# Surrogate-model predictions for known or invented materials (not simulated directly)

- tetragonal AgTaF<sub>6</sub> (001) covered by hexagonal Cr<sub>2</sub>AlC (0001): ML-r2SCAN+rVV10 with HSE06 band edges (remark: this method failed a lab check) Schottky barrier to the conduction band 1.36 eV
- ReRb<sub>3</sub>O<sub>5</sub> (R-3m): ML-DFT (r2SCAN) rigidity modulus 13.4 GPa
- amorphous Al83Ta13Rh4 oxide: ML-DFT (r2SCAN) (remark: a learned potential made the glass) energy of formation -3.04 eV/atom
- RuCrAs<sub>2</sub> (Pmn2<sub>1</sub>): ML-DFT (r2SCAN) rigidity modulus 77 GPa
- TeSi<sub>3</sub>Ge<sub>4</sub>(102) (I-42m): ML-DFT (r2SCAN) surface energy per unit area 0.91 J/m2
- LaS<sub>3</sub>H<sub>3</sub> (P6<sub>3</sub>/m): ML-hybrid DFT (HSE06) estimated band gap 3.46 eV
- AlTlLi<sub>2</sub>(100) (F-43m): ML-DFT (r2SCAN) surface energy per unit area 0.67 J/m2
- MoNb<sub>2</sub>O<sub>6</sub> (P4<sub>2</sub>/n): ML-PBE0 ε<sub>∞</sub> 7.70